Surrogate-model predictions

With estimated hybrid DFT (HSE06), we obtain for a complex of interstitial Al and a Sc atom occupying an Al lattice site (Al_{i}–Sc_{Al}) in corundum (alumina) (remark: shallow levels aren't counted) a (-/0) defect level above the top of the valence band of 7.31 eV.
With estimated hybrid DFT (HSE06), we obtain for a complex of an Y atom occupying a Hf lattice site and an In atom occupying a Hf lattice site (YHf–InHf) in monoclinic hafnium oxide [P21/c] (remark: shallow levels aren't counted) a (0/+) defect level above the top of the valence band of 0.28 eV.